Calculated results with some random noise added

With approximate r2SCAN, we obtain for Cl on interstitial sites in charge state +1 in tetragonal SrTiO3 a migration enthalpy (in all three dimensions) of 1.82 eV.
Calculations on diffusing Sb interstitials with charge +1 in β-Si3N4 with approximate HSE06 yield a migration barrier (along [0 0 1]) of 0.1 eV.
Calculations on Ge_Ga + V_Ga complex carrying total charge -2 in zinc-blende GaSb with approximate HSE06 yield a diffusion barrier (in all three dimensions) of 2.23 eV.
Calculations on mobile interstitial Mg carrying total charge +2 in Ge in Fd-3m (diamond-cubic) with approximate r2SCAN yield an energy barrier for diffusion (excluding formation) (in all three dimensions) of 0.99 eV.